Output of a DFT surrogate for materials that may not exist (not simulated directly):

According to ML-r²SCAN+rVV10, monolayer SnSe on AuIn2(111) has an unrelaxed interfacial cleavage energy of 0.64 J/m2. According to ML-r²SCAN+rVV10, the VTe2–single-layer PtS2 interface has an unrelaxed interfacial cleavage energy of 0.29 J/m2. At the ML-r²SCAN+rVV10 level, monolayer HfSe2 on IrTe2 shows an unrelaxed interfacial cleavage energy of 0.28 J/m2. At the ML-r²SCAN+rVV10 level, the Ca2N–single-layer GeSe interface shows an unrelaxed interfacial cleavage energy of 2.25 J/m2. At the ML-r²SCAN+rVV10 level, monolayer α-In2Se3 (octahedral In down) on NbSe2 shows an unrelaxed interfacial cleavage energy of 0.24 J/m2. According to ML-r²SCAN+rVV10, the TiN(110)–single-layer MoSSe (S side down) interface has an unrelaxed interfacial cleavage energy of 1.40 J/m2. At the ML-r²SCAN+rVV10 level, the RuAl(110)–single-layer ZrSe2 interface shows an unrelaxed interfacial cleavage energy of 1.48 J/m2. According to ML-r²SCAN+rVV10, the Sn(101)–single-layer WSSe (S side down) interface has an unrelaxed interfacial cleavage energy of 0.36 J/m2. At the ML-r²SCAN+rVV10 level, the Bi(0001)–single-layer GaS interface shows an unrelaxed interfacial cleavage energy of 0.21 J/m2. At the ML-r²SCAN+rVV10 level, the Ti3C2Cl2–single-layer α-In2Se3 (tetrahedral In down) interface shows an unrelaxed interfacial cleavage energy of 0.22 J/m2. According to ML-r²SCAN+rVV10, the HfN(100)–single-layer TiS3 interface has an unrelaxed interfacial cleavage energy of 3.55 J/m2. At the ML-r²SCAN+rVV10 level, monolayer WS2 on Cu(100) shows an unrelaxed interfacial cleavage energy of 0.95 J/m2. At the ML-r²SCAN+rVV10 level, the AuAl2(111)–single-layer antimonene interface shows an unrelaxed interfacial cleavage energy of 0.87 J/m2. According to ML-r²SCAN+rVV10, the As(0001)–single-layer ZrS3 interface has an unrelaxed interfacial cleavage energy of 0.30 J/m2. According to ML-r²SCAN+rVV10, the AuIn2(111)–single-layer MoTe2 interface has an unrelaxed interfacial cleavage energy of 0.46 J/m2. At the ML-r²SCAN+rVV10 level, the Al(110)–single-layer SnS2 interface shows an unrelaxed interfacial cleavage energy of 7.56 J/m2.